Properties predicted by machine learning for materials that may not exist (not simulated directly).

C$_{14}$H$_{15}$BrO$_2$ [P$\bar{1}$] was studied in ML-r²SCAN+rVV10, where its conduction-band effective mass equals 7 mₑ.
Within ML-r²SCAN+rVV10, C$_8$F$_4$SrO$_4$ [P2$_1$/c] is found to have a hole effective mass m$_h$* of 10 mₑ.
the Sr$_x$Pb$_{1-x}$TiO$_3$ (x = 0.5)/PbGeO$_3$ heterojunction, coherently strained to (001)-oriented SrTiO$_3$ was studied in an ML model of a dielectric-dependent hybrid + spin-orbit coupling (remark: this method failed a lab check), where its valence band lineup (Sr$_{0.5}$Pb$_{0.5}$TiO$_3$ measured from PbGeO$_3$) equals 0.3 eV.
Within ML-r²SCAN+rVV10, non-crystalline Bi$_{0.62}$Sb$_{0.2}$S$_{0.18}$ (remark: a learned potential made the glass) is found to have a per-atom formation energy of -0.1 eV/atom.
Within ML-r2SCAN meta-GGA, Zn$_7$Ga$_2$Te$_7$Se$_{19}$ [I$\bar{4}$3m] is found to have a hole effective mass m$_h$* of 2.3 mₑ.
La$_2$S$_5$Zn$_5$ [Pmmm] was studied in ML-r2SCAN meta-GGA, where its free-carrier plasma frequency equals 3.0 eV.
Within ML-r²SCAN+rVV10 with HSE06 band edges, the interface between Re(0001) and pseudobrookite-structured Ta$_3$N$_5$(110) is found to have an n-type Schottky barrier of 0.4 eV.
the interface between Ag(001) and wurtzite-structured BeO(11$\bar{2}$0) was studied in ML-r²SCAN+rVV10 with HSE06 band edges, where its n-type Schottky barrier equals 4.8 eV.
Within ML-HSE06 + spin-orbit coupling, the In$_{0.5625}$Al$_{0.4375}$As$_{0.5625}$P$_{0.4375}$/In$_x$Ga$_{1-x}$P (x = 0.5) heterojunction, coherently strained to (001)-oriented InP (remark: this method failed a lab check) is found to have a valence band lineup (In$_{0.5625}$Al$_{0.4375}$As$_{0.5625}$P$_{0.4375}$ measured from In$_{0.5}$Ga$_{0.5}$P) of -0.1 eV.
amorphous Ta32Ge9Te59 was studied in ML-r²SCAN+rVV10 (remark: a learned potential made the glass), where its elastic modulus (E) equals 37 GPa.
Within ML-r2SCAN meta-GGA, Ti$_3$Cd in contact with a-HfSiO$_4$ (remark: a learned potential made the glass; this method failed a lab check) is found to have a Φ$_m$,eff of 3.9 eV.
the CoSi$_2$(111)/monolayer phosphorene junction was studied in ML-r²SCAN+rVV10 with HSE06 band edges (remark: this method failed a lab check), where its n-type Schottky barrier equals 0.6 eV.
K$_2$LiFeO$_3$ [Cmme] was studied in ML-r²SCAN+U, where its G-modulus equals 29 GPa.
NbAsO4 [P21/m] was studied in ML-r2SCAN meta-GGA, where its isotopically pure average lattice thermal conductivity at 300 K (r2SCAN, BTE) equals 4 W m-1 K-1.
Tl$_2$Cd$_2$TeO$_6$ [C2/m] was studied in ML-HSE06 hybrid DFT, where its estimated E$_g$ equals 2.1 eV.
The (100) facet of ZnRh$_2$Sn$_2$ [P4/mbm] was studied in ML-RPBE, where its ΔE_OH* (RPBE) equals 0.1 eV.
Within ML-r²SCAN with HSE06 band edges, an Y interstitial in beta-magnesium silicide (growth conditions most conducive to defect formation) (remark: further charges may be stable) is found to have a formation energy with the Fermi level at midgap of 1.9 eV.
ThHfO4 [I41/a] (temperature: 300) was studied in ML-r2SCAN meta-GGA, where its isotopically pure average lattice thermal conductivity at 300 K (r2SCAN, BTE) equals 4 W m-1 K-1.
Within ML-r²SCAN+rVV10 with HSE06 band edges, orthorhombic SrBi$_2$Ta$_2$O$_9$(100)/cubic KZnF$_3$(100) is found to have a valence band lineup (SrBi$_2$Ta$_2$O$_9$ measured from KZnF$_3$) of 1.0 eV.
A dilute Ba solute in Pt [Fm-3m] was studied in ML-r2SCAN meta-GGA, where its solution energy relative to the elemental solute equals 1.4 eV.
CaSc4ZnSiAg4 [Pmm2] was studied in ML-r2SCAN meta-GGA, where its formation energy equals -0.4 eV/atom.
The (1$\bar{2}$1) facet of H$_{12}$C$_{10}$NO$_3$ [P$\bar{1}$] was studied in ML-r²SCAN+rVV10, where its surface energy γ equals 0.2 J m⁻².
Within ML-r2SCAN meta-GGA, the a-SiO$_2$/a-HfO$_2$ interface with Li–Tl oxide interlayer (cation ratio 75:25) (remark: a learned potential made the glass; this method failed a lab check; the HfO2 is largely crystalline) is found to have a shift in threshold voltage of -1.04 V.
Within ML-HSE06 hybrid DFT, Mg vacancy in Mg4SiGe7 [P-1] (remark: further charges may be stable) is found to have an acceptor ionization energy (0/−) of 0.1 eV.
Within ML-r²SCAN+rVV10 with HSE06 band edges, F-43m BeSe(100) on Fm-3m CaF2(110) is found to have a valence band lineup (BeSe measured from CaF$_2$) of 5.6 eV.
BaGaF$_5$ [P2$_1$2$_1$2$_1$] was studied in ML-HSE06 hybrid DFT, where its estimated E$_g$ equals 8.5 eV.
non-crystalline silicon scandium oxynitride (Si$_{0.63}$Sc$_{0.37}$O$_{0.926}$N$_{0.592}$) was studied in ML-HSE06 hybrid DFT (remark: a learned potential made the glass), where its estimated E$_g$ including tail states equals 4.1 eV.
Within ML-r2SCAN meta-GGA, crystalline AuTa in contact with a-SiO$_2$ (remark: a learned potential made the glass; this method failed a lab check) is found to have a Φ$_m$,eff of 4.3 eV.
Within ML-r²SCAN+rVV10, amorphous Ti60Al28Zr12 oxide (remark: a learned potential made the glass) is found to have a per-atom formation energy of -3.3 eV/atom.
Within ML-HSE06 hybrid DFT, Rb4CaCe3O8 [R-3m] is found to have an estimated E$_g$ of 0.0 eV.
Within ML-r²SCAN+rVV10, bilayer AsTe$_2$ (remark: this method failed a lab check) is found to have a work of separation of 0.36 J m⁻².
FeGa$_2$P$_3$ [Cmc2$_1$] (temperature: 300) was studied in ML-r²SCAN+rVV10, where its isotopically pure average lattice thermal conductivity at 300 K (r2SCAN, BTE) equals 52 W m-1 K-1.